Estimated by a model fitted to DFT

ML-HSE06 gives C on Si's site next to interstitial C in beta-Si3N4 (space group P63/m) (remark: shallow levels aren't counted) a transition level ε(−/2−) measured from the VBM of 3.8 eV.